A machine-learned model estimated all of the following values to approximate the stated functional; they are not calculations or measurements. Some random noise has been added.

With the ML-predicted r2SCAN functional, the dopant segregation energy (best interface site relative to the semiconductor interior, negative if the interface is preferred) for substitutional C at the interface of Si(001) with an overlayer of CuAl2 (relaxed from COD 9012196) (remark: an idealized interface) works out to -0.28 eV.
The value we adopt for the ML-predicted HSE06 defect-defect binding energy of the first-neighbour pair formed by the Si-on-S substitution and Y substituting for Mo in bulk 2H-MoS2 (remark: all defects neutral) is 0.27 eV.
Applied to a single Al interstitial at an interface site in the AuGa (relaxed from COD 9008926)/Ge(110) stack (remark: an idealized interface), ML-predicted r2SCAN gives the bulk-to-interface segregation energy as -2.2 eV.
The bulk-to-interface transfer energy (dopant energy at the best interface site minus that in the semiconductor) that ML-predicted r2SCAN assigns to one B atom in an interstitial position at the Pb/Ge(001) interface (remark: an idealized interface) is -2.64 eV.
Going by ML-predicted r2SCAN, the best-site segregation energy (interface minus semiconductor interior) for the Pt_i defect at the Si(111) face beneath a layer of WGe2 (remark: an idealized interface) should be -1.84 eV.
For reference, the ML-predicted HSE06 neutral-state binding energy for the 1NN complex of substitutional La with substitutional In on the Ge site in Ge is 0.4 eV.
Entry for substitutional Al at the junction of PdSi (MnP type) and Ge(111) (remark: an idealized interface): ML-predicted r2SCAN minimum segregation energy (interface minus semiconductor interior, at the most favourable site) = -1.1 eV.
